# A fitted model's guesses (not calculations)

ML-r²SCAN run on orthorhombic SrPO₃ in #62 (remark: without LO-TO splitting) finished: highest zone-center phonon frequency = 1126 cm-1
ML-r²SCAN run on orthorhombic Hf₃Po₂Pd₉Pt₆O₄₀ in #31 finished: mean lattice thermal conductivity with one isotope of each element at 300 K by the Boltzmann equation in r2SCAN = 11.6 W/(m K)